Surrogate-model predictions

surrogate r²SCAN+rVV10 run on P63/m Nb3S4(11-20) on P63/mmc TiSe(10-10) finished: work of separation (WoS) = 0.68 J/m²